Estimates, from a fitted model

# ML-estimated lattice constant c [Å]; ML-estimated T_m [kelvin]
As4 Cs1 F1 O6 (P6/mmm) = 8.5, 830
Al4 Au1 Nd1 Si2 (R3̄m) = 29.8, 1400
Au1 Dy1 Si1 (P6₃mc) = 7.3, 1800
LuBiO3 (P63cm) = 11.9, 1700
Al7 Cr2 Pt1 (P4/mnc) = 8.7, 1500
In1 Ir1 Pr1 (P6̄2m) = 4.18, 1700
I6 K2 Pd1 (I4/mmm) = 10.0, 630
Pb0.67Cd0.33I2 (P63mc) = 13.6, 670
N6 O19 Zn4 (P3) = 8.0, 590
Au1 Cu2 F3 O3 Sr1 (P6₃) = 9.9, 1200
BaV2Mn3H2O10 (R-3m) = 11.8, 1300
Mg1 Pr2 Sn2 (P4/mbm) = 4.52, 1600
Ge3 Re1 V4 (I4/mcm) = 5.8, 1800
Er1 Ru4 Sn6 (I4̄2m) = 10.6, 1700
ScCoMgO4 (R-3m) = 15.7, 2300
Mo15 O19 Ta2 (R3̄c) = 13.5, 1800
Zn0.79Fe0.21Cu2GeSe4 (I-42m) = 11.7, 1100
NdB4Pt4 (P42/n) = 5.5, 1800
Ag2 Cu1 (I4/mmm) = 9.2, 1200
Lu6CrO12 (R-3) = 9.8, 2100
Dy0.1Gd0.9VO4 (I41/amd) = 6.3, 2000
Hf3B2As (P63/mmc) = 10.8, 2800
Rh2 Sn2 Yb1 (I4/mmm) = 10.7, 1600
LiCCl2 (I41/amd) = 11.1, 480